# Surrogate-model predictions

[ML-r²SCAN+rVV10] Ga₂₆Ge₁₅Sb₂₄S₃₅ glass (remark: a learned potential made the glass): elastic modulus (E) = 47.4 GPa
[ML-r2SCAN] non-crystalline Co₅₄Hf₇Ti₆B₃₃ (remark: a learned potential made the glass; the modulus is about 15% above a fully relaxed glass's): elastic modulus (E) = 207 GPa
[ML-r2SCAN] non-crystalline Ni₇₆Ta₅P₁₉ (remark: a learned potential made the glass; the modulus is about 15% above a fully relaxed glass's): elastic modulus (E) = 125 GPa
[ML-r²SCAN+rVV10] B₀.₆₆Al₀.₃₄O₁.₀₁₈N₀.₃₂₁ glass (remark: a learned potential made the glass): elastic modulus (E) = 89 GPa
[ML-r²SCAN+rVV10] 54SiO₂-26.3B₂O₃-19.7Na₂O glass (mol%) (remark: a learned potential made the glass): elastic modulus (E) = 41.2 GPa
[ML-r²SCAN+rVV10] amorphous Pd94Zr6 oxynitride with 74% N (remark: a learned potential made the glass): elastic modulus (E) = 66 GPa
[ML-r²SCAN+rVV10] Ba₄₉Si₇N₃₀H₁₄ glass (density 2.146 g/cm³) (remark: a learned potential made the glass): elastic modulus (E) = 34.1 GPa
[ML-r²SCAN+rVV10] 69.3ZnO-30.7Al₂O₃ glass (mol%) (remark: a learned potential made the glass): elastic modulus (E) = 110 GPa